Read every value below as a machine-learned estimate of what the stated method would give, not as a calculation or measurement. Some random noise has been added.

The value we adopt for the surrogate r2SCAN relaxed adhesion energy (work per area to split the interface, minimized over which surface keeps the impurity) of Ca(111) on TaN-ended ε-Fe2N-type Ta2N(-12-11) with 8.8 atoms of F per square nanometre where the two meet (remark: not checked against measurements) is 1.55 J/m2.
For reference, the surrogate r2SCAN relaxed film-substrate work of separation for Cu(111) bonded to MoB2(10-14) (rhombohedral MoB2 structure) with 0.42 ML of Ti in between (remark: not checked against measurements) is 2.8 J/m².
The surrogate r2SCAN+rVV10 data give the relaxed interfacial work of separation for Pd(111) on rutile-type IrO2(101) with N at a coverage of 0.20 ML between them (remark: this method has passed no lab check, and failed one on pairs that react) as 1.8 J/m2.
As for a monovacancy with three Be and one Ge substituted in its first shell in silicon (remark: all defects neutral), the total cluster binding energy with surrogate HSE06 comes out at 5.1 eV.
What does surrogate r2SCAN give for the bulk-to-interface segregation energy of Zn substituting for Ge at the ErAs/Ge(110) interface (remark: an idealized interface)? -1.50 eV.
For reference, the surrogate r2SCAN dopant segregation energy for an interstitial Cl atom at the interface that Si(001) forms with NbB (remark: an idealized interface) is -3.0 eV.
The surrogate HSE06 data give the neutral-pair binding energy for the Pd_i defect and substitutional La on the Si site on neighbouring sites in Si (Fd-3m) as 2.72 eV.
Result for C substituting for Si where Er meets Si(111) (remark: an idealized interface), surrogate r2SCAN level, dopant segregation energy (positive if the dopant prefers the semiconductor interior to every interface site): about -0.8 eV.
We report the surrogate HSE06 binding energy of the added interstitial for one W atom in an interstitial position bound to the vacancy-centred Ga4V cluster in silicon (remark: all defects neutral) as 2.5 eV.
Using surrogate HSE06, we find that the pair binding energy (energy of the isolated neutral defects minus that of the neutral pair) for interstitial Cr and W at an interstitial site in adjacent positions in the bulk 2H-MoS2 lattice is 1.9 eV.
Property: pair binding energy (neutral charge states, negative if unbound); system: an extra Co atom between lattice sites immediately neighbouring a single Re atom replacing Si in SiGe, ordered as zinc blende (the real alloy is random); surrogate HSE06 value: 2.1 eV.
